Estimates for ideal, clean interfaces

Formula, Method, Remark, Work of separation [J/m^2]
rhombohedral Ni₃C(011̄2)/tetragonal Ti₂N(111) interface, ML-r2SCAN+rVV10, -, 4.24
cubic KF(100)/orthorhombic MgSiN₂(100) interface, ML-r2SCAN+rVV10, -, 0.88
Pb(001) on VC(110) (rock salt structure), ML-r2SCAN+rVV10, "this method has passed no lab check, and failed one on pairs that react", 1.74
cubic Li(110)/cubic Ca₃BiN(110) interface, ML-r2SCAN+rVV10, this method failed a lab check: work of separation, 1.08
cubic HfRu(100)/cubic MgS(100) interface, ML-r2SCAN+rVV10, this method failed a lab check: work of separation, 1.77
Pm-3m PbTiO3(110) on R-3m Sr2NBr(10-14), ML-r2SCAN+rVV10, -, 1.14
cubic PtIn₂(110)/orthorhombic ScAlN₂(100) [wurtzite (11-20)] interface, ML-r2SCAN+rVV10, this method failed a lab check: work of separation, 1.15
cubic Rh₂P(110)/orthorhombic ScGe(111) interface, ML-r2SCAN+rVV10, -, 2.63
orthorhombic Rb₂P₃(111)/tetragonal BaZrN₂(001) interface, ML-r2SCAN+rVV10, -, 0.49
tetragonal Ta₃B₂(100)/orthorhombic ScAlN₂(100) [wurtzite (11-20)] interface, ML-r2SCAN+rVV10, this method failed a lab check: work of separation, 2.55
hexagonal ScTe(101̄0)/orthorhombic Rb₂Se₃(110) interface, ML-r2SCAN+rVV10, this method failed a lab check: work of separation, 0.44
cubic ZrB₁₂(100)/cubic VIr₃(110) interface, ML-r2SCAN+rVV10, -, 5.05
cubic PrH₂(110)/cubic BAs(110) interface, ML-r2SCAN+rVV10, this method failed a lab check: work of separation, 1.37
P4/mbm Mo3B2(110) on I4/mmm La2O2Te(103), ML-r2SCAN+rVV10, this method failed a lab check: work of separation, 1.58
hexagonal AlTi₄N₃(0001)/monoclinic InNbO₄(010) interface, ML-r2SCAN+rVV10, this method failed a lab check: work of separation, 3.59
tetragonal TiAl₃(001)/triclinic CaGe₂O₅(010) interface, ML-r2SCAN+rVV10, this method failed a lab check: work of separation, 1.04
Fm-3m Th(111) on P-4m2 Ga2AsP(100) [zincblende (110)], ML-r2SCAN+rVV10, this method failed a lab check: work of separation, 2.32
cubic Ir(100)/hexagonal AlB₂(101̄1) interface, ML-r2SCAN+rVV10, -, 5.14
hexagonal MnBi(101̄0)/tetragonal Cu₂CdGeTe₄(110) interface, ML-r2SCAN+rVV10, this method failed a lab check: work of separation, 0.95
hexagonal RhTe(101̄0)/tetragonal CuInS₂(103) interface, ML-r2SCAN+rVV10, this method failed a lab check: work of separation, 0.63
cubic Ta₃Al₂C(100)/cubic Cs₂SnCl₆(100) interface, ML-r2SCAN+rVV10, this method failed a lab check: work of separation, 0.66
P-31m Ta2N(10-10) on P63/mmc Ti2AlC(0001), ML-r2SCAN+rVV10, -, 4.2
tetragonal MnAl(001)/tetragonal Pb₂ZrTiO₆(110) [perovskite (100)] interface, ML-r2SCAN+rVV10, this method failed a lab check: work of separation, 2.02
cubic YZn(111)/cubic Ti₃InN(111) interface, ML-r2SCAN+rVV10, -, 2.67